Neural-network predictions (not calculations).

Calculations on NaW2N3 [R-3m] with ML-r2SCAN yield a resistivity at 300 K of 37 μΩ cm.

Calculations on Tl2UMoO6 [P-1] with ML-r2SCAN yield a hole mass of 2.6 m_e.

Calculations on C_O in CdTiO3 [R3c] (in the growth that favours it most) with ML-r2SCAN with HSE06 band edges (remark: further charges may be stable) yield a formation energy with Fermi level in mid gap of 3.6 eV.

Calculations on ML MoTe2 in contact with Zn (10-10) with ML-r2SCAN+rVV10 with HSE06 band edges (remark: this method failed a lab check) yield an electron barrier of 0.6 eV.

Calculations on Ca3Au on N-terminated diamond(111) with ML-r2SCAN with HSE06 band edges (remark: this method failed a lab check) yield an electron barrier of 0.7 eV.

Calculations on Li4CeLu3Pu3S14 [P-1] with ML-r2SCAN yield a mean electron mass of 16 electron masses.

With ML-HSE06, we obtain for Sn on Cd's site in CdZnTe2 [R3m] (remark: further charges may be stable) a transition level above valence band (+1/0) of 0.9 eV.

Calculations on Cd0.25Mg0.75Se0.75Te0.25/InP, strained to ZnTe (001) with ML-HSE06+SOC (remark: this method failed a lab check) yield an electron barrier from the first layer into the second of -0.6 eV.

With ML-HSE06+SOC, we obtain for In0.375Al0.3125Ga0.3125As/AlP, strained to Zn0.5Cd0.5Se (001) (remark: this method failed a lab check) a hole barrier from the first layer into the second of 0.5 eV.

With an ML model of a dielectric-dependent hybrid+SOC, we obtain for SrGe0.25Sn0.75O3/Pb0.5Ba0.5HfO3, strained to KTaO3 (001) (remark: this method failed a lab check) a hole barrier from the first layer into the second of -1.0 eV.

Calculations on V12FeGe3 [Pmmm] with ML-r2SCAN yield a plasma frequency of 2.2 eV.

Calculations on CaCo4Pt7Rh6 [R-3m] with ML-r2SCAN+rVV10 yield a predicted band gap of 0.0 eV.

Calculations on La3MgAlO7 [P6_3] with ML-r2SCAN+U yield a mean electron mass of 1.6 electron masses.

With an ML model of the study of adsorption in HSE06 (starting from r2SCAN+rVV10's structures), we obtain for the (110) surface of Mg10NbV5O16 [Cm] an adsorption energy of H by HSE06 of -0.6 eV.

With ML-r2SCAN+U, we obtain for KLiMnAs2O6 [P2_1] a mean electron mass of 1.5 electron masses.

With ML-r2SCAN, we obtain for Na2CeBiS4 [P2/m] a hole mass of 30 m_e.